largely disordered Zn on amorphous HfO2; ML-r2SCAN (remark: a learned potential made the glass); rigid work of separation 0.8 J/m²
tetragonal SrCd3O4 (P4mm, No. 99); ML-r2SCAN; estimated energy gap 0.4 eV
monoclinic SrSn3Se4 (Pm, No. 6); ML-r2SCAN+rVV10 (remark: without LO-TO splitting); highest optical phonon frequency at Γ 199 1/cm
orthorhombic Hg5Al6O14 (Cmc2_1, No. 36); ML-r2SCAN; effective hole mass 6 m₀
hexagonal Zr2Be2Te (P-6m2, No. 187); ML-r2SCAN; formation energy -0.5 eV/atom
triclinic CsK7H8C16O32 (P1, No. 1); ML-r2SCAN (remark: without LO-TO splitting); highest optical phonon frequency at Γ 3133 1/cm
tetragonal W5Si3(110) on rhombohedral InF3(01-12); ML-r2SCAN+rVV10 with HSE06 band edges (remark: this method failed a lab check); n-SBH 0.7 eV
orthorhombic SrMoN2 (Pnma, No. 62); ML-r2SCAN; formation energy -0.9 eV/atom
In0.75Al0.25As0.3125P0.125Sb0.5625/InGaAs (In fraction 0.8125) heterojunction, coherently strained to (110)-oriented MgSe0.1875Te0.8125; ML-HSE06 with spin–orbit coupling (remark: this method failed a lab check); ΔEc (In0.8125Ga0.1875As relative to In0.75Al0.25As0.3125P0.125Sb0.5625) -0.7 eV
rhombohedral Sr3W2O9 (R-3c, No. 167); ML-r2SCAN; low-frequency dielectric constant 18
In4GeAs3 (I-42m); ML-r2SCAN+rVV10; B0 55 GPa
monoclinic V6Co3Cu4Se6S18 (C2/m, No. 12); ML-r2SCAN+rVV10; formation energy -0.6 eV/atom
ScTi9N9 (P-1), (110) surface; ML-RPBE; DFT-RPBE adsorption energy E_ads of H -0.5 eV
MgHg2GaTe4 (I-42m); ML-HSE06+D3; estimated energy gap 0.0 eV
F in the Co matrix (T = 400 K); ML-r2SCAN; ΔG_seg at grain boundaries -1.3 eV
hexagonal calcium metaphosphate (CaP2O6) (P6_3/mcm, No. 193); ML-r2SCAN; G 53 GPa